## tetragonal Al3Cu10Au5 [P4mm, tetragonal]
ML-r2SCAN meta-GGA results
formation energy per atom including spin-orbit coupling: -0.2 eV atom⁻¹

## hexagonal Hf6Sb2As [P-62m, hexagonal]
ML-r2SCAN meta-GGA results
formation energy per atom including spin-orbit coupling: -0.6 eV atom⁻¹